Estimated by a model fitted to DFT

At the estimated r2SCAN+rVV10 level, Im-3m W(110)/I-42m Cu₂CdSiTe₄(103) (remark: this method failed a lab check: work of separation) shows a W_sep of 2.37 J/m^2.
According to estimated r2SCAN+rVV10, P-3m1 Ta₂C(10-10)/Pmmn Ag₃Sn(001) has a W_sep of 3.44 J/m^2.
According to estimated r2SCAN+rVV10, Cmcm Pd3S(110) on Fm-3m NiSi2(110) has a W_sep of 2.76 J/m^2.
At the estimated r2SCAN+rVV10 level, P4/mmm PdHg(101)/Fm-3m SnTe(110) (remark: this method failed a lab check: work of separation) shows a W_sep of 1.01 J/m^2.
According to estimated r2SCAN+rVV10, I4/mmm Pt2Si(100) on Pnma LaRhO3(001) (remark: this method failed a lab check: work of separation) has a W_sep of 2.52 J/m^2.
At the estimated r2SCAN+rVV10 level, P-42₁c Pd₄S(100)/P6/mmm ScB₂(0001) shows a W_sep of 4.59 J/m^2.
According to estimated r2SCAN+rVV10, I4/mcm TiSb₂(101)/Pm-3m CoAl(110) has a W_sep of 2.45 J/m^2.
According to estimated r2SCAN+rVV10, Pm-3m SrHg(110)/Aea2 Si₂CN₄(100) (remark: this method failed a lab check: work of separation) has a W_sep of 1.37 J/m^2.
According to estimated r2SCAN+rVV10, Fm-3m Co₂MnGe(110)/I4₁/amd Sn(101) has a W_sep of 2.31 J/m^2.
According to estimated r2SCAN+rVV10, P4/nmm SmSF(001)/R-3m RbSmS₂(10-14) has a W_sep of 0.48 J/m^2.
At the estimated r2SCAN+rVV10 level, the interface between Li(110) and S-terminated Ti₂SC(0001) (remark: this method has passed no lab check, and failed one on pairs that react) shows a W_sep of 2.94 J/m^2.
At the estimated r2SCAN+rVV10 level, Fm-3m Li₃Sb(111)/R-3m NaLuS₂(0001) shows a W_sep of 0.77 J/m^2.
According to estimated r2SCAN+rVV10, R-3m PtCoO2(0001) on P3121 GeO2(01-11) (remark: this method failed a lab check: work of separation) has a W_sep of 3.99 J/m^2.
At the estimated r2SCAN+rVV10 level, C222₁ Y₃TaO₇(010)/I4₁/amd In₂S₃(001) shows a W_sep of 0.87 J/m^2.
According to estimated r2SCAN+rVV10, Cmcm YGe(001)/Cmcm AgCuS(100) (remark: this method failed a lab check: work of separation) has a W_sep of 1.75 J/m^2.
At the estimated r2SCAN+rVV10 level, Pn-3m SiC2N4(111) on P63/mmc WS2(0001) shows a W_sep of 0.38 J/m^2.
According to estimated r2SCAN+rVV10, P-6m2 MoP(0001) on Pm-3m CoGa(110) has a W_sep of 4.37 J/m^2.
According to estimated r2SCAN+rVV10, Pm-3m LaZn(110)/P6₃mc ZnO(10-10) (remark: this method failed a lab check: work of separation) has a W_sep of 2.56 J/m^2.
At the estimated r2SCAN+rVV10 level, P4/nmm Ta₂Se(001)/Pm-3m LaPb₃(100) shows a W_sep of 0.93 J/m^2.
At the estimated r2SCAN+rVV10 level, P4/mmm MnIr(110)/P2₁/m Pt₆Si₅(001) shows a W_sep of 3.96 J/m^2.
According to estimated r2SCAN+rVV10, Fm-3m Pt(111)/Cmcm ZrGe₂(021) has a W_sep of 3.77 J/m^2.
At the estimated r2SCAN+rVV10 level, I4₁md NbP(101)/I4/mmm HfH₂(101) shows a W_sep of 2.84 J/m^2.
At the estimated r2SCAN+rVV10 level, Fm-3m HfC(100) on P6/mmm YbSi2(10-11) shows a W_sep of 1.62 J/m^2.
At the estimated r2SCAN+rVV10 level, Pm-3m TbZn(110)/Pm-3m KTaO₃(110) (remark: this method failed a lab check: work of separation) shows a W_sep of 1.71 J/m^2.